Estimates for ideal, clean interfaces

{"compound": "Pm-3n Mo3Ga(100) on Pm-3m TmAu(100)", "method": "ML-predicted r2SCAN+rVV10", "separation work [J m-2]": 3.76}
{"compound": "Cu(111) on Ta-ended Ta2N(10−11) (ε-Fe2N structure)", "method": "ML-predicted r2SCAN+rVV10", "remark": "this method has passed no lab check, and failed one on pairs that react", "ideal work of separation (W_sep) [J m-2]": 3.89}
{"compound": "P6/mmm TaB2(10-11) on P63/mmc Be(10-11)", "method": "ML-predicted r2SCAN+rVV10", "separation work [J m-2]": 3.09}
{"compound": "Pm-3m TiTc(111) on P63/mcm Y5Si3(0001)", "method": "ML-predicted r2SCAN+rVV10", "separation work [J m-2]": 3.62}
{"compound": "La(111) on LiF(110) (rock salt structure)", "method": "ML-predicted r2SCAN+rVV10", "remark": "this method failed a lab check: a work of adhesion's change between two substrates", "ideal work of separation (W_sep) [J m-2]": 0.69}
{"compound": "NbP(103) on a LaCuO3(01-12) substrate", "method": "ML-predicted r2SCAN+rVV10", "separation work [J m-2]": 3.39}
{"compound": "IrO2(100) on a Cu3Au(100) substrate", "method": "ML-predicted r2SCAN+rVV10", "separation work [J m-2]": 2.6}
{"compound": "Ru(0001) on a Ca(100) substrate", "method": "ML-predicted r2SCAN+rVV10", "separation work [J m-2]": 2.44}
{"compound": "Ni3Si(110) on an Ir(110) substrate", "method": "ML-predicted r2SCAN+rVV10", "separation work [J m-2]": 5.74}
{"compound": "Zn2SnO4(010) [spinel (110)] on a SiC(110) [F-43m] substrate", "method": "ML-predicted r2SCAN+rVV10", "separation work [J m-2]": 4.63}
{"compound": "Sc2C(10-10) on a SrGa4(103) substrate", "method": "ML-predicted r2SCAN+rVV10", "separation work [J m-2]": 1.96}
{"compound": "Cu(111) on a Pm(0001) substrate", "method": "ML-predicted r2SCAN+rVV10", "separation work [J m-2]": 2.81}
{"compound": "Y5Si3(10-10) on a SnF3(110) substrate", "method": "ML-predicted r2SCAN+rVV10", "remark": "this method failed a lab check: work of separation", "separation work [J m-2]": 3}
{"compound": "LaCuO3(10-14) on a Ti2AlC(0001) substrate", "method": "ML-predicted r2SCAN+rVV10", "separation work [J m-2]": 7.48}
{"compound": "PaAs(100) on a Hf(10-11) substrate", "method": "ML-predicted r2SCAN+rVV10", "separation work [J m-2]": 2.74}
{"compound": "RuAl(110) in contact with N-terminated ε-Fe2N-structured Ta2N(−12−11)", "method": "ML-predicted r2SCAN+rVV10", "remark": "this method has passed no lab check, and failed one on pairs that react", "ideal work of separation (W_sep) [J m-2]": 3.98}